Q: What does ML-DFT-r2SCAN give for the (110) Y2CaGa surface in Fm-3m?
A: The E_vac − E_F is 3.03 eV.

Q: What does ML-DFT-r2SCAN give for the (310) Hf4Mo surface in I4/m?
A: The E_vac − E_F is 4.18 eV.

Task: estimate the ML-DFT-r2SCAN result for the (21-32) Zr5Ti3O surface in P63/mcm.
Answer: E_vac − E_F 3.55 eV

Q: What does ML-DFT-PBEsol give for the (10-10) ZrCuIn surface in P-62m?
A: The E_vac − E_F is 4.29 eV.